| Compound | Space group | Theory | Remark | Result |
|---|---|---|---|---|
| melt-quenched amorphous Y12Nb11.7B5.5Zr5.1O65.7 | - | ML-DFT-r2SCAN | a learned potential made the glass | low-frequency dielectric constant 19.0 |
| ScZn9CuSi3Au3 | Pmc2_1 | ML-DFT-r2SCAN | - | shear modulus of elasticity 38.3 GPa |